Surrogate-model predictions

We ran ML-predicted r²SCAN on migration of the Pd interstitial in BeO in P6_3mc (wurtzite, 2+ charge state) and found that its migration barrier is 1.33 eV.
When an Al–Ag defect pair (Al(Hf)–Ag(Hf)) in monoclinic HfO2 is calculated with ML-predicted HSE06, the binding energy of the complex (Ag(Hf)^{0} + Al(Hf)^{-1} ⇌ (Ag(Hf)-Al(Hf))^{-1}, isolated defects minus complex) is 1.16 eV.
We ran ML-HSE06 on a pair made of a vanadium interstitial defect and Sn on a lattice site in Si-I (remark: shallow levels aren't counted) and found that its (+2/+1) CTL below the CBM is 0.74 eV.
We ran ML-estimated HSE06 on a Li–Hf defect pair (Li(i)–Hf(Al)) in wurtzite AlN in P6_3mc and found that its binding energy of the complex (Hf(Al)^{+1} + Li(i)^{+1} ⇌ (Hf(Al)-Li(i))^{+2}, isolated defects minus complex) is -0.43 eV.
We ran estimated HSE06 on a Cr–Cl defect pair (Cr(i)–Cl(C)) in 4H-SiC (remark: shallow levels aren't counted) and found that its (+5/+4) CTL above the VBM is 0.03 eV.
We ran ML-HSE06 on a Ni–vacancy defect pair (Ni(i)–V(Ga)) in α-GaN and found that its binding energy of the complex (neutral pair from neutral constituents, isolated defects minus complex) is 3.96 eV.
When migration of the Sb interstitial in Ge in Fd-3m (diamond-cubic, 1- charge state) is calculated with estimated HSE06, the migration barrier is 0.91 eV.
We ran estimated HSE06 on a Fe–Ag defect pair (Fe(i)–Ag(Si)) in α-quartz SiO2 and found that its binding energy of the complex (Fermi energy at the valence band edge, isolated defects minus complex) is 1.5 eV.